Machine-learning estimates, not calculations

{"formula": "monoclinic HfO2", "sg": "P2_1/c", "case": "migration of the As interstitial, monoclinic, net charge +5", "xc": "estimated DFT-r2SCAN", "migration barrier [eV]": 2.89}
{"formula": "wurtzite GaN", "sg": "P63mc", "case": "Be on Ga's site next to I on N's site", "xc": "ML-DFT-HSE06", "binding energy (positive if they attract) (Be_Ga(-1) + I_N(+2) → Be_Ga–I_N(+1)) [eV]": 2.22}
{"formula": "corundum (Al2O3)", "case": "Re-Zr pair (Re_{Al}–Zr_{Al})", "xc": "ML-predicted DFT-HSE06", "binding energy (positive if they attract) (Re_Al(0) + Zr_Al(+1) → Re_Al–Zr_Al(+1)) [eV]": 0.64}
{"formula": "beta-Si3N4", "case": "Mn-vacancy pair (Mn_{Si}–V_{N})", "xc": "ML-predicted DFT-HSE06", "remark": "shallow levels aren't counted", "transition level above valence band (-1/-2) [eV]": 3.68}
{"formula": "diamond-cubic Ge", "case": "Zn-H pair (Zn_{Ge}–H_{i})", "xc": "surrogate DFT-HSE06", "binding energy (positive if they attract) (Fermi level at the valence band's top) [eV]": 1.1}
{"formula": "cubic Sc2O3", "sg": "Ia-3", "case": "migration of the Ge interstitial, bixbyite, net charge +4", "xc": "ML-DFT-r2SCAN", "migration barrier [eV]": 2.09}
{"formula": "wurtzite AlN", "case": "Sc-Si pair (Sc_{Al}–Si_{N})", "xc": "ML-predicted DFT-HSE06", "binding energy (positive if they attract) (Sc_Al(0) + Si_N(+3) → Sc_Al–Si_N(+3)) [eV]": 0.81}
{"formula": "zinc-blende GaAs", "sg": "F-43m", "case": "Mg on Ga's site next to Mg on Ga's site", "xc": "ML-estimated DFT-HSE06", "binding energy (positive if they attract) (Mg_Ga(-1) + Mg_Ga(-1) + h⁺ → Mg_Ga–Mg_Ga(-1)) [eV]": -0.05}
{"formula": "wurtzite BeO", "sg": "P6_3mc", "case": "F-Fe pair (F_{O}–Fe_{i})", "xc": "ML-estimated DFT-HSE06", "binding energy (positive if they attract) (Fermi level at the valence band's top) [eV]": -2.13}
{"formula": "orthorhombic Si2N2O", "sg": "Cmc2_1", "case": "Be-Mg pair (Be_{Si}–Mg_{Si})", "xc": "ML-DFT-HSE06", "binding energy (positive if they attract) (Be_Si(0) + Mg_Si(+1) → Be_Si–Mg_Si(+1)) [eV]": 1.76}
{"formula": "cubic ZrN", "sg": "Fm-3m", "case": "vacancy-mediated Sr diffusion on the N sublattice, rock-salt", "xc": "ML-estimated DFT-r2SCAN", "migration barrier [eV]": 3.59}
{"formula": "tetragonal SnO2", "sg": "P4_2/mnm", "case": "vacancy-mediated Fe diffusion on the Sn sublattice, rutile, net charge -5", "xc": "surrogate DFT-r2SCAN", "migration barrier [eV]": 2.03}